Neural-network predictions for real and hypothetical materials.

| crystal | space group | method | VB1–VB2 splitting in the spin channel of the VBM [eV] |
|---|---|---|---|
| cesium yttrium neptunium selenide (Cs3Y2NpSe6) | C2/m, no. 12 | ML-r²SCAN+rVV10 | 0.011 |
| Cu11P6O26 | P-1, no. 2 | ML-r²SCAN | 0.021 |
| Mn2Ag(AsO3)2 | C2/m | ML-r²SCAN | 0.156 |
| Ba2Mg4Al2BiIrO14 | Cmmm, no. 65 | ML-r²SCAN | 0.020 |
| K3Eu(AsO4)2 | P21/m | ML-r²SCAN | 0.000 |
| strontium vanadium chromium oxide (SrV14Cr3O24) | P1, no. 1 | ML-r²SCAN+U | 0.023 |
| Ra10CuMg4W5O30 | C2/m, no. 12 | ML-r²SCAN | 0.424 |
| Ba3SrMn4Tl4Br20 | C2/c | ML-r²SCAN+rVV10 | 0.005 |
| CuPuBr6 | C2 | ML-r²SCAN+rVV10 | 0.086 |
| K3Sr2NpS6 | C2/m | ML-r²SCAN+rVV10 | 0.226 |
| CaCo3(Sb2O7)2 | P21/c, no. 14 | ML-r²SCAN+U | 0.001 |
| CuLa4NiO8 | Cmmm | ML-r²SCAN+U | 0.383 |
| V2Si2SnGeO11 | Cmce, no. 64 | ML-r²SCAN+U | 0.005 |
| Fr2Li2GaIr2F15 | P-1, no. 2 | ML-r²SCAN | 0.022 |
| NiN2O7 | P-1, no. 2 | ML-r²SCAN+U | 0.033 |
| Na6GdSc3V2O12 | P21/m, no. 11 | ML-r²SCAN+U | 0.007 |
| strontium cobalt molybdenum oxide (SrCoMoO6) | C2, no. 5 | ML-r²SCAN+U | 0.097 |
| potassium gadolinium tantalum oxide (KGdTa2O7) | P4/mmm, no. 123 | ML-r²SCAN+U | 0.019 |
| gallium cobalt fluoride (Ga3CoF12) | P21/m, no. 11 | ML-r²SCAN+U | 0.008 |
| Rb2Tl4Fe3F12 | P2/c | ML-r²SCAN+U+rVV10 | 0.014 |
| SrLi2Mn5V2ZnO13 | P-1, no. 2 | ML-r²SCAN+U | 0.025 |
| europium magnesium iron oxide (EuMg9Fe4O15) | Ibca, no. 73 | ML-r²SCAN+U | 0.023 |
| MnCrCoS3O | R-3m, no. 166 | ML-r²SCAN+U | 0.017 |
| K4MgCoPd2O8 | C2/c, no. 15 | ML-r²SCAN+U | 0.011 |